Machine-learning estimates, not calculations

compound; functional; work of separation [J/m2]
Ti(10-11) on top of V8N(110); ML-predicted r2SCAN+rVV10; 4.57
NbAs(001) on top of PtSi(100); ML-predicted r2SCAN+rVV10; 3.61